Ca₃Pt₂Zr₄ in C2/m, no. 12 / ML-r2SCAN+rVV10 / imaginary part of the interband dielectric function at 1.5 eV: 22.8
Lu₂Pd₂In in P4/mbm, no. 127 / ML-DFT-r2SCAN / imaginary part of the interband dielectric function at 1.5 eV: 19.7